Approximate values from a learned model for possibly hypothetical materials (not simulated directly)

We ran ML-r2SCAN on Zr6Ta2Be3NiN4 [No. 166] and found that its permittivity at 633 nm (ε2) is 18.1.